A fitted model's guesses for possibly hypothetical materials (not calculations)

Task: estimate the ML-r2SCAN result for La10Y2Ag8Pd3Au2 (#123).
Answer: phonon-limited resistivity at 300 K 47 μΩ cm

Q: What does ML-PBEsol + SOC give for Ba3Cu7 (#65)?
A: The phonon-limited resistivity at 300 K is 34.5 μΩ cm.

Task: estimate the ML-PBEsol + SOC result for ZrIr5 (Cmmm).
Answer: phonon-limited resistivity at 300 K 21.9 μΩ cm

Q: What does ML-r2SCAN give for Pd3Te2 (R32)?
A: The phonon-limited resistivity at 300 K is 16.3 μΩ cm.

Task: estimate the ML-r2SCAN result for MoIr (Pmma).
Answer: phonon-limited resistivity at 300 K 11.6 μΩ cm

Task: estimate the ML-r2SCAN result for Cu3C (R-3c).
Answer: phonon-limited resistivity at 300 K 16.5 μΩ cm

Q: What does ML-PBEsol + SOC give for Ba2TcMo3 (#71)?
A: The phonon-limited resistivity at 300 K is 65 μΩ cm.

Task: estimate the ML-r2SCAN result for CaY4Au5 (#123).
Answer: phonon-limited resistivity at 300 K 26.2 μΩ cm

Q: What does ML-PBEsol + SOC give for ThRuSi3 (#107)?
A: The phonon-limited resistivity at 300 K is 28.5 μΩ cm.

Task: estimate the ML-PBEsol + SOC result for Cu3Ga (#59).
Answer: phonon-limited resistivity at 300 K 5.1 μΩ cm

Q: What does ML-PBEsol give for Ba2RhPdGe (#129)?
A: The phonon-limited resistivity at 300 K is 59 μΩ cm.

Q: What does ML-r2SCAN give for YThGe2 (#38)?
A: The phonon-limited resistivity at 300 K is 43.6 μΩ cm.